Estimated by a model fitted to DFT

Task: estimate the ML-predicted r²SCAN+rVV10 result for Fm-3m NiSi2(111) on P-3m1 PtSe2(0001).
Answer: work of separation 0.99 J/m²

Task: estimate the ML-predicted r²SCAN+rVV10 result for tetragonal Ba3SiO5(001)/rock-salt CdO(100).
Answer: work of separation 0.7 J/m²

Task: estimate the ML-predicted r²SCAN+rVV10 result for Fm-3m SrTe(100) on P-6m2 GaSe(0001).
Answer: work of separation 0.26 J/m²

Task: estimate the ML-predicted r²SCAN+rVV10 result for cubic Ni3Ge(110)/orthorhombic NaAlF4(010) (remark: this method failed a lab check: work of separation).
Answer: work of separation 0.88 J/m²

Q: What does ML-predicted r²SCAN+rVV10 give for hexagonal Sm(0001)/L12 VIr3(111)?
A: The work of separation is 3.97 J/m².

Q: What does ML-predicted r²SCAN+rVV10 give for Fm-3m Pt(111) on Fd-3m PrPt2(111)?
A: The work of separation is 4.25 J/m².

Q: What does ML-predicted r²SCAN+rVV10 give for TiAl(101) on Co-terminated CoSi(111) (FeSi structure) (remark: this method has passed no lab check, and failed one on pairs that react)?
A: The work of separation is 3.53 J/m².

Q: What does ML-predicted r²SCAN+rVV10 give for CrB-type TaB(010)/tetragonal Ba4As2O(101) (remark: this method failed a lab check: work of separation)?
A: The work of separation is 1.52 J/m².

Task: estimate the ML-predicted r²SCAN+rVV10 result for loellingite FeAs2(010)/cubic Rb2S(110).
Answer: work of separation 0.41 J/m²

Q: What does ML-predicted r²SCAN+rVV10 give for P-3m1 Co2AlSi2(0001) on Pnma YCuS2(001) (remark: this method failed a lab check: work of separation)?
A: The work of separation is 0.73 J/m².

Task: estimate the ML-predicted r²SCAN+rVV10 result for cubic RuAl(110)/rhombohedral Ga3PO7(11-20) (remark: this method failed a lab check: work of separation).
Answer: work of separation 2.44 J/m²

Task: estimate the ML-predicted r²SCAN+rVV10 result for cubic SrHg(110)/orthorhombic PtSi(101).
Answer: work of separation 2.2 J/m²

Q: What does ML-predicted r²SCAN+rVV10 give for Fe(110) on C-terminated W2C(110) (ζ-Fe2N structure) (remark: this method has passed no lab check, and failed one on pairs that react)?
A: The work of separation is 3.73 J/m².

Q: What does ML-predicted r²SCAN+rVV10 give for fcc Al(111)/orthorhombic V6Si5(110)?
A: The work of separation is 2.93 J/m².

Q: What does ML-predicted r²SCAN+rVV10 give for rhombohedral RbDyS2(10-11)/hexagonal AlN(10-10)?
A: The work of separation is 0.84 J/m².

Q: What does ML-predicted r²SCAN+rVV10 give for C15 ScNi2(100)/hexagonal TiB2(0001)?
A: The work of separation is 4.85 J/m².